Estimates for ideal, clean interfaces

When Pm-3m HoMg(100)/Im-3m Fe(110) is calculated with estimated r²SCAN+rVV10, the work of interfacial separation is 3 J m-2.

We ran estimated r²SCAN+rVV10 on Cmcm BaPd(010)/Cmcm SrSn(001) and found that its work of interfacial separation is 0.9 J m-2.

We ran estimated r²SCAN+rVV10 on P2_1/m HfTe3(001)/P6_3/mmc Cd(0001) and found that its work of interfacial separation is 0.6 J m-2.

When P6_3/mmc Re(0001)/Im-3m Fe(110) is calculated with estimated r²SCAN+rVV10, the work of interfacial separation is 5.4 J m-2.

When F-43m CuI(110)/R-3m B6As(10-11) is calculated with estimated r²SCAN+rVV10, the work of interfacial separation is 1.3 J m-2.

We ran estimated r²SCAN+rVV10 on P63/mmc AlTi4N3(0001) on Pnma PtSi(011) and found that its work of interfacial separation is 4.1 J m-2.

We ran estimated r²SCAN+rVV10 on Fm-3m Mg2Sn(110)/I-42d CuInSe2(110) and found that its work of interfacial separation is 0.9 J m-2.

We ran estimated r²SCAN+rVV10 on P4_2/mnm CoGa3(111)/Pm-3m TbHg(111) and found that its work of interfacial separation is 2.6 J m-2.